At the ML-r²SCAN+rVV10 with HSE06 band edges level, hexagonal NbSi₂(0001) on top of tetragonal In₂S₃(001) (remark: this method failed a lab check) shows a barrier height Φ_Bn of 0.02 eV.